| formula | symmetry | theory | mh* (DOS) [m₀] |
|---|---|---|---|
| Fe₂Ge₂O₇ | Fd3̄m | ML-r²SCAN+U | 6.8 |
| Bi₂Mg₂K | P3̄m1 | ML-r²SCAN+rVV10 | 2.14 |
| PbB₅O₇F₃ | Cmc2₁ | ML-r²SCAN | 4.9 |
| MnScPuRb₄Cl₁₁ | P3̄1c | ML-r²SCAN+U+rVV10 | 17.0 |
| V₅Ca₃O₁₂ | C2/c | ML-r²SCAN+U | 5.8 |
| TaLi₃O₄ | I4/mmm | ML-r²SCAN | 4.4 |
| LuLiP₄O₁₂ | P2₁ | ML-r²SCAN | 14.9 |
| ZrSc₃Cs₃S₈ | R3̄m | ML-r²SCAN+rVV10 | 1.91 |
| TlKBr₄ | Cmcm | ML-r²SCAN+rVV10 | 4.1 |
| Sr4Hf3TiO12 | P-1 | ML-r²SCAN | 6.8 |
| AgRbCl₆ | P2/m | ML-r²SCAN+rVV10 | 4.2 |
| Se₁₅H₂₀O₃ | P1̄ | ML-r²SCAN+rVV10 | 4.0 |
| BiPrSr₂O₆ | P6₃/m | ML-r²SCAN | 8.4 |
| AgAsPtSe₃ | P2₁2₁2₁ | ML-r²SCAN+rVV10 | 1.91 |
| Y2SnAt2 | P-3m1 | ML-r²SCAN+rVV10 | 1.51 |
| UPO₄F | Pnma | ML-r²SCAN+U | 14.8 |
| Cu₄GaCsAt₈ | P3 | ML-r²SCAN+rVV10 | 2.84 |
| lecontite (NH₄NaSO₄·2H₂O) | - | ML-r²SCAN+rVV10 | 18.1 |
| Pr₃PdNa₄O₈ | C2/m | ML-r²SCAN | 12.3 |
| hilgardite-type Eu₂B₅O₉Br | - | ML-r²SCAN | 37.0 |
| PdTlLiF₆ | P1̄ | ML-r²SCAN | 10.8 |
| Sr₃SiGe₂Te₃O₁₈ | P1 | ML-r²SCAN | 10.2 |
| InSr₂KF₈ | Pbam | ML-r²SCAN | 16.4 |
| NpScCl₆ | P3̄1m | ML-r²SCAN+rVV10 | 20.4 |
| K₅HCl₄ | R3̄m | ML-r²SCAN+rVV10 | 14.1 |
| V3Zn2FeF17 | P21 | ML-r²SCAN+U | 17.5 |
| BiSr₂As₃O₁₁ | P1̄ | ML-r²SCAN | 7.3 |
| InCsI₄ | P2₁/c | ML-r²SCAN+rVV10 | 3.41 |
| ZrYCs₃Se₃S₂ | R3̄m | ML-r²SCAN+rVV10 | 1.53 |
| CuV₃K₂Br₉Cl | C2/m | ML-r²SCAN+U+rVV10 | 9.3 |
| BiAs₃PdS₂O₁₄ | P1̄ | ML-r²SCAN+rVV10 | 10.5 |
| Hf4H20MnN4Te2 | C2/c | ML-r²SCAN+rVV10 | 7.7 |